# A fitted model's guesses for materials that may not exist

SrRh6Al12 (No. 166) / ML-r²SCAN / E_f -0.80 eV/atom
Li6CsNbO6 (No. 121) / ML-r²SCAN / E_f -2.28 eV/atom
PbNiUO6 (No. 149) / ML-r²SCAN / E_f -1.99 eV/atom
Ba3Sr3MgIn2 (No. 189) / ML-r²SCAN / E_f -0.27 eV/atom
Na3Sr3Cd (No. 10) / ML-r²SCAN / E_f -0.07 eV/atom
Zn2IrPt (No. 131) / ML-r²SCAN / E_f -0.35 eV/atom
Zr3Ge2C (Aea2) / ML-r²SCAN / E_f -0.86 eV/atom
Bi2SSe2 (No. 122) / ML-r²SCAN / E_f -0.40 eV/atom